# Surrogate-model predictions for possibly hypothetical materials (not simulated directly)

When β-Al0.5Ga1.5O3/β-Al0.5In0.25Ga1.25O3 grown on β-Al1.25In0.25Ga0.5O3(010) is calculated with an ML model of a dielectric-dependent hybrid+SOC (remark: this method failed a lab check), the valence band discontinuity ΔEv (positive if higher in β-Al0.5Ga1.5O3) is -0.05 eV.
When Sr0.5Pb0.5HfO3/KNbO3 grown on Ba0.5Pb0.5ZrO3(001) is calculated with an ML model of a dielectric-dependent hybrid+SOC (remark: this method failed a lab check), the valence band discontinuity ΔEv (positive if higher in Sr0.5Pb0.5HfO3) is 0.35 eV.
We ran an ML model of a dielectric-dependent hybrid+SOC on Sr0.5Pb0.5Zr0.75Hf0.25O3/LaScO3 grown on KNbO3(001) (remark: this method failed a lab check) and found that its valence band discontinuity ΔEv (positive if higher in Sr0.5Pb0.5Zr0.75Hf0.25O3) is 0.79 eV.
We ran an ML model of a dielectric-dependent hybrid+SOC on KTa0.75Sb0.25O3/LaScO3 on Ba0.5Pb0.5Sn0.5Ti0.5O3(001) (remark: this method failed a lab check) and found that its valence band discontinuity ΔEv (positive if higher in KTa0.75Sb0.25O3) is -0.25 eV.
When SrZr0.75Sn0.25O3/Sr0.5Pb0.5HfO3 grown on LSAT(001) is calculated with an ML model of a dielectric-dependent hybrid+SOC (remark: this method failed a lab check), the valence band discontinuity ΔEv (positive if higher in SrZr0.75Sn0.25O3) is -1.36 eV.
When β-Al0.75Ga1.25O3/β-AlGaO3 on β-Al1.25Ga0.75O3(−201) is calculated with an ML model of a dielectric-dependent hybrid+SOC (remark: this method failed a lab check), the valence band discontinuity ΔEv (positive if higher in β-Al0.75Ga1.25O3) is 0.07 eV.
We ran an ML model of a dielectric-dependent hybrid+SOC on Sr0.5Pb0.5TiO3/Ba0.5Ca0.5Sn0.75Ti0.25O3 grown on LaGaO3(001) (remark: this method failed a lab check) and found that its valence band discontinuity ΔEv (positive if higher in Sr0.5Pb0.5TiO3) is 1.69 eV.
We ran an ML model of a dielectric-dependent hybrid+SOC on YInO3/KTa0.75Nb0.25O3 grown on LaScO3(001) (remark: this method failed a lab check) and found that its valence band discontinuity ΔEv (positive if higher in YInO3) is 0.01 eV.